Values estimated by a neural network for known or invented materials (not first-principles results).

When amorphous Hf45Y24Si23Ti8 oxide is calculated with ML-r²SCAN+rVV10 (remark: a learned potential made the glass), the E_form is -3.56 eV per atom.
We ran ML-r²SCAN+rVV10 on amorphous P43Nb30Mo27 oxide (remark: a learned potential made the glass) and found that its E_form is -2.44 eV per atom.
When amorphous Sb3Se97 is calculated with ML-r²SCAN+rVV10 (remark: a learned potential made the glass), the E_form is 0.08 eV per atom.
When amorphous Al45La27Hf16Y12 oxynitride with 13% N is calculated with ML-r²SCAN+rVV10 (remark: a learned potential made the glass), the E_form is -3.25 eV per atom.
When amorphous HfO2-ZrO2-Al2O3 (25.5 mol% ZrO2 and 6.4 mol% Al2O3, balance HfO2) is calculated with ML-r²SCAN+rVV10 (remark: a learned potential made the glass), the E_form is -3.66 eV per atom.
When amorphous Ta2O5-SiO2-SrO (41.2 mol% SiO2 and 6.1 mol% SrO, balance Ta2O5) is calculated with ML-r²SCAN+rVV10 (remark: a learned potential made the glass), the E_form is -3.02 eV per atom.
When amorphous B2O3-SiO2-Al2O3-GeO2 (30.1 mol% B2O3, 9.8 mol% Al2O3 and 4.2 mol% GeO2, balance SiO2) is calculated with ML-r²SCAN+rVV10 (remark: a learned potential made the glass), the E_form is -2.76 eV per atom.
We ran ML-r²SCAN+rVV10 on amorphous Mo75Mg25 oxide (remark: a learned potential made the glass) and found that its E_form is -2.42 eV per atom.
When amorphous Si63K30Ta7 oxide is calculated with ML-r²SCAN+rVV10 (remark: a learned potential made the glass), the E_form is -2.86 eV per atom.
We ran ML-r²SCAN+rVV10 on amorphous Sb52Bi28Hf20 oxide (remark: a learned potential made the glass) and found that its E_form is -1.91 eV per atom.
We ran ML-r2SCAN on amorphous Ca84B11Si5 (remark: a learned potential made the glass) and found that its E_form is -0.01 eV per atom.
We ran ML-r2SCAN on amorphous Ti53Ta36P11 (remark: a learned potential made the glass) and found that its E_form is -0.17 eV per atom.
We ran ML-r²SCAN+rVV10 on amorphous Ge79B10Sc11 at 2.551 g/cm³ (remark: a learned potential made the glass) and found that its E_form is 0.16 eV per atom.
When amorphous Ge34Na34Ti22Pb10 oxide is calculated with ML-r²SCAN+rVV10 (remark: a learned potential made the glass), the E_form is -2.25 eV per atom.
When amorphous Fe41Co31B18Hf10 is calculated with ML-r2SCAN (remark: a learned potential made the glass), the E_form is -0.04 eV per atom.
When amorphous B64Y36 oxide is calculated with ML-r²SCAN+rVV10 (remark: a learned potential made the glass), the E_form is -3.09 eV per atom.
When amorphous B0.58C0.08N0.29H0.05 (3.365 g/cm3) is calculated with ML-r²SCAN+rVV10 (remark: a learned potential made the glass), the E_form is -0.27 eV per atom.
We ran ML-r²SCAN+rVV10 on amorphous SiO2-K2O-P2O5-Na2O (19.2 mol% K2O, 8.6 mol% P2O5 and 4.6 mol% Na2O, balance SiO2) (remark: a learned potential made the glass) and found that its E_form is -2.73 eV per atom.
We ran ML-r²SCAN+rVV10 on amorphous WO3-SiO2 (26 mol% SiO2, balance WO3) (remark: a learned potential made the glass) and found that its E_form is -2.36 eV per atom.
When amorphous ZnO-SiO2-Bi2O3-SnO2 (36.5 mol% SiO2, 13.3 mol% SnO2 and 10.5 mol% Bi2O3, balance ZnO) is calculated with ML-r²SCAN+rVV10 (remark: a learned potential made the glass), the E_form is -2.12 eV per atom.
When amorphous Hf0.54Zr0.25Si0.21O1.24N0.51 is calculated with ML-r²SCAN+rVV10 (remark: a learned potential made the glass), the E_form is -2.93 eV per atom.
When amorphous Al2O3-Nb2O5-SiO2 (27.6 mol% Nb2O5 and 27.6 mol% SiO2, balance Al2O3) is calculated with ML-r²SCAN+rVV10 (remark: a learned potential made the glass), the E_form is -3.03 eV per atom.
We ran ML-r²SCAN+rVV10 on amorphous BaO/Al2O3-doped La2O3 (7.7 mol% BaO and 3.8 mol% Al2O3) (remark: a learned potential made the glass) and found that its E_form is -3.62 eV per atom.
We ran ML-r²SCAN+rVV10 on amorphous Si0.9P0.1 (2.122 g/cm3) (remark: a learned potential made the glass) and found that its E_form is 0.24 eV per atom.